Compound	Space group	Method	Predicted band gap [eV]
SnZnLi2TeS3	Cm	ML-G0W0 with spin-orbit coupling	2.4